1. ScBiSe(001) (space group P4/nmm): ML-DFT-r2SCAN H<sub>2</sub>O adsorption energy (r2SCAN) -0.67 eV
2. HfS<sub>2</sub>(100) (space group P2<sub>1</sub>/m): ML-RPBE energy of adsorption of CO (GGA-RPBE) -0.33 eV
3. Sb<sub>2</sub>Se(10-10) (space group P-3m1): an ML model of the study of adsorption in HSE06 (starting from r2SCAN+rVV10's structures) HSE06 adsorption energy of Cl -0.33 eV
4. FeIrAl<sub>2</sub>(311) (space group Fm-3m): an ML model of the study of adsorption in HSE06+D4 (starting from r2SCAN's structures) energy change on sulfur adsorption using the HSE06 hybrid functional with Grimme's D4 dispersion -2.41 eV
5. TaPdY (space group Pmma), (311) surface: ML-DFT-r2SCAN r2SCAN-calculated oxygen adsorption energy ΔE_O -3.45 eV
6. Ti5Si5O4S (space group Pnma), (101) surface: an ML model of the study of adsorption in HSE06 (starting from r2SCAN's structures) HSE06 adsorption energy of Cl -1.97 eV
7. HoRhGe<sub>2</sub>(011) (space group Immm): ML-RPBE C adsorption energy (RPBE) 2.77 eV
8. La<sub>17</sub>S<sub>24</sub>(112) (space group I-4): an ML model of the study of adsorption in HSE06 (starting from r2SCAN's structures) adsorption energy E<sub>ads</sub> of CO calculated with the HSE06 hybrid functional -1.14 eV
9. Ti<sub>2</sub>Au<sub>5</sub>As<sub>2</sub>(10-1) (space group P2<sub>1</sub>/m): ML-RPBE H adsorption energy (RPBE) 0.08 eV
10. Ba<sub>8</sub>Sr<sub>6</sub>Ir(10-11) (space group R-3): ML-RPBE H adsorption energy (RPBE) -0.52 eV
11. HfTa<sub>5</sub>(110) (space group Cmmm): an ML model of the study of adsorption in HSE06 (starting from r2SCAN's structures) HSE06 adsorption energy of O -2.75 eV
12. NiTePtS(111) (space group Cmcm): ML-RPBE H adsorption energy (RPBE) -0.16 eV